A fitted model's guesses:

crystal  method  remark  separation work [J m⁻²]
Al(110) on Cu3Al(100)  ML-r2SCAN+rVV10  this method failed a lab check  2.5
I-42d CdGeAs2(101) on R-3 Mg2GeS4(11-20)  ML-r2SCAN+rVV10  this method failed a lab check  0.6
TaN(10-11) [P-6m2] on Cu3VSe4(110), fit 2  ML-r2SCAN+rVV10  this method failed a lab check  2.6
VB2(10-11) on YPt2(110)  ML-r2SCAN+rVV10  this method failed a lab check  3.1